At the ML-r2SCAN+rVV10 level, non-crystalline Hf0.96Ca0.04Ox (remark: a learned potential made the glass) shows a formation energy per atom (E_form) of -3.7 eV atom⁻¹.
At the ML-r2SCAN+rVV10 level, non-crystalline tantalum lutetium oxynitride (Ta0.88Lu0.12O1.422N0.639) (remark: a learned potential made the glass) shows a formation energy per atom (E_form) of -2.5 eV atom⁻¹.